Surrogate-model predictions

Substitutional N on the O site with Ti substituting for Si as its nearest neighbour in hafnon, HfSiO4 was studied in estimated HSE06 (remark: shallow levels aren't counted), where its 0/-1 charge-state transition energy above the VBM equals 2.6 eV.
Sb on B's site next to interstitial Na in cubic BN was studied in ML-predicted HSE06 (remark: shallow levels aren't counted), where its position of the +3/+2 level above the VBM equals 2.78 eV.
Within ML-HSE06, the nearest-neighbour configuration of Ta substituting for Ga and I occupying one O site in beta-Ga2O3 (remark: shallow levels aren't counted) is found to have a location of ε(+5/+3) above the valence band edge of 0.26 eV.
An extra, interstitial C atom paired with a Ga interstitial in alpha-GaN was studied in ML-predicted HSE06 (remark: shallow levels aren't counted), where its (+3/+2) level measured from the valence band maximum equals 1.1 eV.
Substitutional Cd on the In sublattice paired with substitutional Na on the In sublattice in ZB InP was studied in ML-estimated HSE06 (remark: shallow levels aren't counted), where its transition level above valence band (0/-1) equals 0.2 eV.
Within ML-predicted HSE06, the nearest-neighbour pair of Zr substituting for Sr and As occupying one O site in tetragonal SrTiO3 (remark: shallow levels aren't counted) is found to have a transition level above valence band (+7/+5) of 1.35 eV.
An extra H atom between lattice sites immediately neighbouring a single F atom replacing Se in zinc-blende ZnSe (F-43m) was studied in ML-estimated HSE06 (remark: shallow levels aren't counted), where its position of the +2/0 level above the VBM equals 1.06 eV.
Within surrogate HSE06, the As_N-V_N pair in wurtzite AlN (remark: shallow levels aren't counted) is found to have a +3/+2 level relative to the VBM of 0.92 eV.
Sn on Cu's site next to interstitial Na in Cu2O (Pn-3m) was studied in estimated HSE06 (remark: shallow levels aren't counted), where its thermodynamic +1/0 level above the valence band equals 1.16 eV.
Within ML-estimated HSE06, a nearest-neighbor pair of a vacant O site and C substituting for La in hexagonal La2O3 (P-3m1) (remark: shallow levels aren't counted) is found to have an energy of the -3/-4 transition above the valence band top of 4.57 eV.
The Cu_Hf-V_O complex in monoclinic HfO2 was studied in estimated HSE06 (remark: shallow levels aren't counted), where its transition level above valence band (+1/0) equals 1.47 eV.
The Ba_Zr-In_Zr pair in monoclinic ZrO2 (P21/c) was studied in surrogate HSE06 (remark: shallow levels aren't counted), where its transition level above valence band (0/-1) equals 0.83 eV.
Within ML-HSE06, Al on Si's site next to interstitial C in β-Si3N4 (remark: shallow levels aren't counted) is found to have a 0/-1 charge-state transition energy above the VBM of 2.88 eV.
A hydrogen atom at an interstitial site beside beryllium in place of one gallium atom in zinc-blende GaAs (F-43m) was studied in surrogate HSE06 (remark: shallow levels aren't counted), where its energy of the 0/-2 transition above the valence band top equals 1.34 eV.
Within ML-estimated HSE06, the Be_Ge substitutional defect immediately neighbouring Fe substituting for Ge in rutile GeO2 (P42/mnm) (remark: shallow levels aren't counted) is found to have a -2/-3 thermodynamic level (from VBM) of 2.47 eV.
Within ML-HSE06, Ga substituting for Mo and the N interstitial on neighbouring sites in bulk 2H-MoS2 (remark: shallow levels aren't counted) is found to have a thermodynamic 0/-1 level above the valence band of 0.23 eV.
Within ML-estimated HSE06, the nearest-neighbour configuration of the Si-on-La substitution and a single Ba atom replacing La in rhombohedral LaAlO3 (remark: shallow levels aren't counted) is found to have a ε(+3/+2) above the valence band maximum of 0.07 eV.
Within estimated HSE06, Hf on Ga's site next to Re on Ga's site in cubic GaP (remark: shallow levels aren't counted) is found to have a (+3/+2) level measured from the valence band maximum of 0.05 eV.
Within estimated HSE06, substitutional Si on the Ti site immediately neighbouring Al on the Ti sublattice in anatase TiO2 (remark: shallow levels aren't counted) is found to have a transition level above valence band (+1/0) of 0.85 eV.
I on the Si sublattice paired with one N atom in place of a host C atom at nearest-neighbour distance in 3C-SiC was studied in estimated HSE06 (remark: shallow levels aren't counted), where its transition level above valence band (+1/0) equals 1.87 eV.
A nearest-neighbor pair of a Ti atom occupying a C site and B replacing a C atom in C (Fd-3m) was studied in estimated HSE06 (remark: shallow levels aren't counted), where its transition level above valence band (0/-1) equals 2.9 eV.
Within ML-estimated HSE06, Al on In's site next to interstitial Co in bixbyite In2O3 (Ia-3) (remark: shallow levels aren't counted) is found to have a (+2/+1) level measured from the valence band maximum of 2.06 eV.
Within ML-HSE06, the first-neighbour pair formed by the Cu_i defect and substitutional C on the O site in rutile SnO2 (P42/mnm) (remark: shallow levels aren't counted) is found to have a ε(+7/+5) referenced to the valence band edge of 0.6 eV.
Within ML-HSE06, the V_Ge-Li_i complex in zinc-blende SiGe (F-43m) (an ordered alloy) (remark: shallow levels aren't counted) is found to have a +1/0 ionization level above the VBM of 0.09 eV.